Predictions of a model fitted to DFT for real and hypothetical materials

formula & space group & functional & remark & estimated energy band gap [eV] \\
\hline
Mg2SbN3 & Cmc21 & ML-HSE06 hybrid DFT & - & 2.72 \\
C$_{14}$H$_{14}$Cu$_2$I$_2$N$_4$ & P$\bar{1}$, No. 2 & ML-HSE06 hybrid DFT & - & 2.42 \\
BeCrKS$_3$ & Cmcm, No. 63 & ML-HSE06 hybrid DFT & - & 2.40 \\
Cu$_2$NaO$_{10}$Se$_2$ & C2/m, No. 12 & ML-HSE06 hybrid DFT & - & 1.34 \\
LaHoCr2F12 & C2 & ML-HSE06 hybrid DFT & 4f levels left out & 5.68 \\
Cs4K3RbSr8Cl24 & R3 & ML-HSE06 hybrid DFT & - & 6.45 \\
AmO$_7$Pa$_2$ & R$\bar{3}$m, No. 166 & ML-G0W0 with spin-orbit coupling & - & 1.87 \\
Cu$_6$MnNp$_4$S$_{10}$ & P$\bar{1}$, No. 2 & ML-HSE06 hybrid DFT & - & 1.74 \\